Estimates, from a fitted model

For each compound: ML-estimated elastic constant C44 [GPa]; ML-estimated mean atomic volume [Å³]; ML-estimated formation enthalpy [eV/atom]; ML-estimated bulk modulus B [GPa]; ML-estimated melting point [K]
Ni0.97Pd0.03 120 11.06 -0.02 186 1685
GdNdZr2F7 37 15.43 -3.6 75 1505
Rh0.091Ir0.819Se2 54 19.17 -0.41 115 1465
KRb2I3 3.2 47.7 -1.7 11.4 845
Li2Ba2Ge2O7 34 14.64 -2.6 67 1462
Ca0.98Eu0.02 14 44.3 -0.03 17.9 1009
Sb2.2Te4.8Mo3 32 24.8 -0.28 53 1402
Na6PS5Cl 13 22.3 -1.3 27.3 1021
MgSb3 22 29.0 -0.20 37.4 774
Zr5Co3 (I4/mcm) 36 18.03 -0.31 107 1377
K4Na2Cd2S2O11 23 14.67 -1.9 49.5 1160
SBr6 5.3 32.1 -0.09 8.6 287
La0.82Gd0.18 18 36.2 -0.04 28.2 1185
AgCaF3 22 14.39 -2.9 70 1127
MnGa3 49 15.69 -0.17 86 950
In3Co2As5 38 20.0 -0.23 81 1039
MnBi2 17 26.3 -0.06 39.5 775
FePCu 71 11.99 -0.33 142 1251
Cr0.94Fe0.06 110 11.95 0.08 174 1963
In3Pt3NiRh3 71 15.52 -0.41 197 1462
Fe1.4V1.6O4 63 10.32 -2.2 163 1728
YMn4Ga8 (I4/mmm) 54 15.73 -0.30 93 1247
Rb2ZrBr6 8 34.1 -1.9 13.1 1013
Zr2Ho2O7 90 13.05 -3.8 169 2556